Estimates, from a fitted model

For each compound: ML-estimated elastic constant C13 [GPa]; ML-estimated formation enthalpy [eV atom⁻¹]
Ta0.3Nb0.7Si: 110 -0.61
Sm0.99Y0.01 (P6_3/mmc): 21 -0.03
GeK2Cl6O18: 8 -0.47
FeNdS3: 53 -1.50
ZnCS3: 17 -0.33
ScSi2Ru2: 120 -0.85
Li3YIn6BPt3: 64 -0.58
In2Mg: 33 -0.13